Values estimated by a neural network for known or invented materials (not calculations):

ML-r2SCAN+rVV10 run on Fe(110)–Ti₂N(101) interface (remark: this method failed a lab check) finished: work of separation = 3.45 J m-2
ML-r2SCAN+rVV10 run on Pd(111)–4H-type SiC(112̄0) interface (remark: this method failed a lab check) finished: work of separation = 3.46 J m-2
ML-r2SCAN+rVV10 run on Os(0001)–K-terminated KMgF₃(001) interface (remark: this method failed a lab check) finished: work of separation = 0.33 J m-2
ML-r2SCAN+rVV10 run on Sb(0001) on ZrO2(100) (polar orthorhombic hafnia structure) (remark: this method failed a lab check) finished: work of separation = 0.38 J m-2
ML-r2SCAN+rVV10 run on In(101)–B-terminated Ta₂B(001) interface (remark: this method failed a lab check) finished: work of separation = 2.15 J m-2
ML-r2SCAN+rVV10 run on TiN(001)–ScB₂(101̄1) interface (remark: this method failed a lab check) finished: work of separation = 1.85 J m-2
ML-r2SCAN+rVV10 run on Cd(0001)–Ta-terminated tungsten carbide-type TaN(0001) interface (remark: this method failed a lab check) finished: work of separation = 3.04 J m-2
ML-r2SCAN+rVV10 run on Na(110)–CaWO₄(112) interface (remark: this method failed a lab check) finished: work of separation = 0.57 J m-2
ML-r2SCAN+rVV10 run on Co(0001) on TaSi2(10−11) (C40 structure) (remark: this method failed a lab check) finished: work of separation = 3.93 J m-2
ML-r2SCAN+rVV10 run on RuAl(110) on NiGe(111) (MnP structure) (remark: this method failed a lab check) finished: work of separation = 3.28 J m-2
ML-r2SCAN+rVV10 run on Al₃Sc(111)–CaZrO₃(001) interface (remark: this method failed a lab check) finished: work of separation = 1.33 J m-2
ML-r2SCAN+rVV10 run on Pb(111)–SnO2-terminated BaSnO₃(001) interface (remark: this method failed a lab check) finished: work of separation = 0.91 J m-2